| Formula | Space group | System | Theory | Remark | Result |
|---|---|---|---|---|---|
| monoclinic SrYMnSbO6 | P21 | neutral O vacancy (VO) | ML-r²SCAN+U | - | change in net magnetic moment per vacancy 0.002 μB |
| PrMnSiN | P4/nmm | - | ML-r2SCAN meta-GGA | 4f moments left out | volume dependence of the magnetic moment, ∂ln m/∂ln V 1.11 |
| monoclinic ordered TiRu2Sn0.4Si0.6 | C2/m | - | ML-r²SCAN+rVV10 | - | largest atomic magnetic moment 0.370 μB |
| tetragonal Pd5Zr4In | P4/mmm | - | ML-r2SCAN meta-GGA | - | ε″(633 nm) 10.8 |